# Approximate values from a learned model for materials that may not exist (not calculations)

(0001) SnPd2K surface (No. 194) by ML-r2SCAN meta-GGA → surface energy per unit area 0.33 J/m2